Crystal	Space group	System	Functional	Remark	Result
AlNbMoO7	P2_1	(010)-oriented surface	ML-r2SCAN+U	-	ionization energy 8.06 eV
V3S(100) [I-42m]/BN(0001) [P6_3/mmc]	-	-	ML-r2SCAN+rVV10 with HSE06 band edges	this method failed a lab check	φBn 2.07 eV
Nb5Sb4/ZnO(10-10)	-	-	ML-DFT (r2SCAN)	-	interfacial energy per unit area (γ_int) 0.54 J m⁻²
BaMg2Si	P4/nmm	neutral Mg vacancy, Mg-rich	ML-DFT (r2SCAN)	-	ΔEf 0.75 eV
1L-SnS2 in contact with Ta2Se	-	-	ML-r2SCAN+rVV10	-	unrelaxed interfacial cleavage energy 0.38 J m⁻²
Mo4O11	R-3m	-	ML-r2SCAN+rVV10	-	predicted band gap Eg 0.00 eV
AlSb/In0.8125Al0.1875As on Zn0.125Cd0.875Se(001)	-	-	ML-HSE06 + SOC	this method failed a lab check	valence-band edge of AlSb above that of In0.8125Al0.1875As 0.42 eV
Y2Ga15B3N20	P2_1	-	ML-DFT (r2SCAN)	-	average lattice thermal conductivity κL at 300 K without isotope scattering (Boltzmann transport equation, r2SCAN) 17.6 W/m-K
BaLaAs2S6	P2_1/c	-	ML-r2SCAN and r2SCAN+rVV10	-	εs 13.9
Ba3BeO4	Pmn21	-	ML-DFT (r2SCAN)	-	average lattice thermal conductivity κL at 300 K without isotope scattering (Boltzmann transport equation, r2SCAN) 1.49 W/m-K
Bi4Se6S	Fd-3m	(100)-oriented surface	ML-r2SCAN+rVV10	-	work function Φ 5.00 eV
CaInNiMgO6	Pc	(010)-oriented surface	ML-DFT (r2SCAN)	-	E_surf 1.22 J m⁻²
Y3Th6Co2Si14	P4/mbm	-	ML-DFT (r2SCAN)	-	bulk resistivity at room temperature 82 μΩ cm
Cd2TeBr3	P2_1/c	-	ML-DFT (r2SCAN)	-	εs 10.3
Li3Sc4Bi8	P-3m1	neutral Bi vacancy (V_Bi), Bi-rich limit	ML-r2SCAN+rVV10	-	ΔEf 0.58 eV
Cu(Fe) alloy at 650 K	-	-	ML-DFT (r2SCAN)	-	grain-boundary segregation free energy ΔG_seg -0.14 eV